Machine-learning estimates, not calculations

Within ML-DFT-HSE06, Fe hopping between interstitial positions in aluminum nitride [P6₃mc, No. 186] (wurtzite, charge state +3) is found to have a migration barrier of 2.11 eV.